Estimated by a model fitted to DFT

ML-estimated r²SCAN+rVV10 predicts that Pm-3m Sc3InN(110) on Fm-3m NbN(100) has a work of separation of 2 J/m². ML-estimated r²SCAN+rVV10 predicts that Sb(0001) deposited on NbTe₂(10-1) has a work of separation of 0.3 J/m². ML-estimated r²SCAN+rVV10 predicts that Ni₂In₃(10-10) deposited on Rh(110) has a work of separation of 3.5 J/m². ML-estimated r²SCAN+rVV10 predicts that Mo₂C(111) deposited on hexagonal GaN(10-10) (remark: this method failed a lab check: work of separation) has a work of separation of 2.7 J/m². ML-estimated r²SCAN+rVV10 gives Ta₂AlC(0001) deposited on HfN(100) a work of separation of 3.1 J/m². ML-estimated r²SCAN+rVV10 gives YGa₂(10-11) deposited on WSi₂(101) a work of separation of 2.3 J/m². ML-estimated r²SCAN+rVV10 predicts that TiB(001) deposited on HoTl(100) has a work of separation of 3.5 J/m². ML-estimated r²SCAN+rVV10 predicts that RbSmS₂(10-14) deposited on Mg₃P₂O₈(011) has a work of separation of 0.4 J/m². ML-estimated r²SCAN+rVV10 predicts that Fm-3m CoSi2(111) on Cmcm BaPd(111) has a work of separation of 2 J/m². ML-estimated r²SCAN+rVV10 gives Pt₃Ge(112) deposited on NaInSe₂(10-14) (remark: this method failed a lab check: work of separation) a work of separation of 1.2 J/m². ML-estimated r²SCAN+rVV10 predicts that LaInO₃(100) deposited on InGaAs₂(100) [zincblende (110)] has a work of separation of 1.3 J/m². ML-estimated r²SCAN+rVV10 gives Fm-3m Ca(100) on P63/mmc Ru(10-10) a work of separation of 2.6 J/m².